Surrogate-model predictions for possibly hypothetical materials

formula & symmetry & system & theory & remark & result \\
\hline
amorphous In0.6Hf0.4O1.7 on monolayer MoTe2 & - & - & ML-r2SCAN with hybrid band edges & a learned potential made the glass; this method failed a lab check & conduction-edge offset (In$_{0.6}$Hf$_{0.4}$O$_{1.7}$ relative to MoTe$_2$) -0.14 eV \\
AgNa$_5$P$_2$ & #194 & neutral Ag-site vacancy, Ag-rich & ML-r2SCAN+rVV10 & - & ΔE$_f$ 1.40 eV \\
PtVRuSi & P4/nmm & - & ML-r2SCAN & - & ΔH$_f$ -0.58 eV atom⁻¹ \\
72.4B$_2$O$_3$–27.6HfO$_2$ glass (mol%) & - & - & ML-r2SCAN+rVV10 & a learned potential made the glass & mass density (ρ) 3.24 g/cm³ \\
(0 0 1) Zn$_3$CdSe$_4$ surface & #115 & from the bulk band edges & ML-r2SCAN+rVV10 & - & ionisation energy 5.54 eV \\
ZrNi$_2$Ga/ZnO (0001) Schottky junction & - & - & ML-r2SCAN with HSE06 band edges & this method failed a lab check & electron barrier height -0.87 eV \\
Sr3Au2 & R-3 & neutral Sr vacancy, Sr-rich & ML-r2SCAN & - & ΔE$_f$ 1.27 eV \\
cubic NbC (100) contact to hexagonal MoS$_2$ (0001) & - & - & ML-r2SCAN+rVV10 with HSE06 band edges & this method failed a lab check & electron barrier height 0.29 eV \\
amorphous La54Hf33Sr13 oxynitride with 46% N & - & - & ML-r2SCAN+rVV10 & a learned potential made the glass & E$_{form}$ -2.63 eV atom⁻¹ \\
InNd₃S₆ & Pnnm & - & ML-HSE06 & 4f levels left out & estimated band gap E$_g$ 1.61 eV \\
Cd15Ti2O14NF4 & P-3m1 & - & ML-r2SCAN & - & ΔH$_f$ -1.65 eV atom⁻¹ \\
Ag$_4$SbTe & #123 & - & ML-PBEsol & - & bulk modulus B 68 GPa \\
PtRaF$_6$ & #166 & - & ML-HSE06 & - & high-frequency dielectric constant 2.57 \\
In (001)–monolayer HfS$_2$ interface & - & - & ML-r2SCAN+rVV10 with HSE06 band edges & this method failed a lab check & electron barrier height 0.27 eV \\
CdSe0.0625Te0.9375/Hg0.625Cd0.375Te on GaSb(001) & - & - & ML-HSE06+SOC & this method failed a lab check & band offset VBM(CdSe$_{0.0625}$Te$_{0.9375}$) − VBM(Hg$_{0.625}$Cd$_{0.375}$Te) -0.34 eV \\
K2Cu3Ge4 & I4/mmm & (001) surface & ML-r2SCAN+rVV10 & - & surface energy γ 0.31 J/m2 \\
Cu$_3$V$_2$O$_8$ & #2 & - & ML-r2SCAN+rVV10 & - & ΔH$_f$ -1.71 eV atom⁻¹ \\
Gd$_2$Sn$_2$O$_7$ (gadolinium stannate) & #227 & at 300 K & ML-r2SCAN & - & κ$_{lat}$ without phonon-isotope scattering 4.4 W/mK \\
C$_{40}$Si$_{51}$N$_9$ glass (2.835 g/cm3) & - & - & ML-r2SCAN+rVV10 & a learned potential made the glass & Young's modulus (Y) 279 GPa \\
CaSe & F-43m & - & ML-r2SCAN & - & mean linear CTE at room temperature 5.5 ppm/°C \\
columbite-type cadmium metaniobate & - & - & ML-r2SCAN+U & - & ΔH$_f$ -2.65 eV atom⁻¹ \\
amorphous Nb97Si3 oxide & - & - & ML-r2SCAN with HSE06's shift & a learned potential made the glass; this method failed a lab check & estimated Tauc band gap 4.14 eV \\
Sn$_4$Cu$_4$Hf$_3$ & #71 & - & ML-r2SCAN & - & bulk modulus B 119 GPa \\
In$_3$RhMg$_2$ & #194 & - & ML-r2SCAN & - & Drude plasma energy ħΩ_p 5.00 eV \\
Cu$_2$AsO$_4$F & #15 & migration of the F vacancy, ion charge: -1, path: the easiest & ML-HSE06 on a learned potential's paths & - & E$_m$ 0.30 eV \\
P-6m2 WN(0001) on Ama2 Sr2GeSe4(100), fit 2 & - & - & ML-r2SCAN+rVV10 with HSE06 band edges & this method failed a lab check & electron barrier height 0.71 eV \\
ZnSe/Zn0.1875Cd0.8125Se on GaAs(110) & - & - & ML-HSE06+SOC & this method failed a lab check & band offset CBM(Zn$_{0.1875}$Cd$_{0.8125}$Se) − CBM(ZnSe) -0.60 eV \\
Ga$_3$ScO$_3$ & #11 & - & ML-r2SCAN+rVV10, quasi-harmonic to first order & - & r2SCAN-calculated average linear thermal expansivity at room temperature 12.5 ppm/°C \\
Ag2Hg7As32Se7 & P3m1 & - & ML-r2SCAN+rVV10 & - & shear elastic modulus 15.4 GPa \\
FeCo2Ga on 4H-SiC(0001) & - & - & ML-r2SCAN with HSE06 band edges & this method failed a lab check & electron barrier height 1.29 eV \\
Co$_{10}$ZrLa & #47 & - & ML-r2SCAN & - & ΔH$_f$ -0.03 eV atom⁻¹ \\
Pbcn W2C(010) on Cmcm Ta3N5(023) & - & - & ML-r2SCAN+rVV10 with HSE06 band edges & this method failed a lab check & electron barrier height 0.26 eV \\